Output of a DFT surrogate for materials that may not exist (not simulated directly):

With ML-r2SCAN+rVV10, we obtain for TaPd<sub>2</sub>Te<sub>3</sub> (2L) (remark: this method failed a lab check) an interfacial work of separation of 0.367 J/m2.